Learned estimates of DFT results for real and hypothetical materials.

[ML-r²SCAN] trigonal MgPtMoO6 (space group P312, No. 149): hole mass = 2.44 m_e
[ML-RPBE] Mg2Fe5PdB2 (space group P4/mbm), (110) surface: adsorption energy of O by RPBE = -1.35 eV
[ML-r²SCAN] a-Y2O3–La2O3–TiO2 (68.5 mol% Y2O3, 16.7 mol% La2O3, 14.8 mol% TiO2) (remark: a learned potential made the glass): static dielectric constant = 20.2
[ML-r²SCAN] YPt2Sb (space group P63/mmc): phonon-limited resistivity at 300 K = 32.7 μΩ cm